Machine-learning estimates for materials that may not exist (not first-principles results).

We ran ML-r²SCAN+rVV10 and r²SCAN on BaSeTe (Cmcm) and found that its total integrated IR intensity is 410 km/mol.